compound; symmetry; functional; birefringence
Al₂Ge₂O₇; C2/c; ML-r²SCAN, of the electrons alone, at long wavelengths; 0.026
Mg2Zn3SeTe4; I-4m2; ML-r²SCAN, of the electrons alone, at long wavelengths; 0.013
BeHoAgF₆; P2₁/m; ML-r²SCAN; 0.028
PtVO4; I41md; ML-r²SCAN and HSE06; 0.160
Li₂MnSe₂O₈; P2₁/c; ML-r²SCAN+U and HSE06; 0.030
Na₂AgBO₃; Pmmn; ML-HSE; 0.104
KH₅P₂O₆; C2/c; ML-HSE; 0.036
DyLiO₂; P2₁/c; ML-r²SCAN; 0.040
TiHf₂O₅; Cmcm; ML-r²SCAN+U and HSE06; 0.108
CoLaNaTeO₆; P2₁; ML-HSE; 0.043
CsBO2; P1; ML-r²SCAN; 0.068
Ca4Sm2NbSbO12; Immm; ML-HSE; 0.026
Au₃Ga₃Cs₂Se₃S₆; R3; ML-HSE; 0.159
Mg₂SrAs₂; P-3m1; ML-r²SCAN; 0.050
Ta3O7F; Cm; ML-r²SCAN; 0.224
Zr3Mg2Fe(CO3)6; P-1; ML-HSE; 0.205
SnZn₂BaF₈; R3m; ML-r²SCAN; 0.034
Ba₃BeO₅; P2₁; ML-HSE; 0.039
BaBPO5; P3121; ML-HSE06, of the electrons alone, at long wavelengths; 0.022
CsGaBr4; P21/c; ML-HSE; 0.021
Ca₁₂Na₃Si₂Sb₃O₂₅; R-3c; ML-r²SCAN; 0.012
PSeS₃; P2₁/c; ML-PBEsol+U, on the structure from r²SCAN+rVV10, of the electrons alone, at long wavelengths; 0.487
SnCa₃O₅; R3m; ML-HSE; 0.021
AlIn₂GaO₆; P1; ML-HSE; 0.052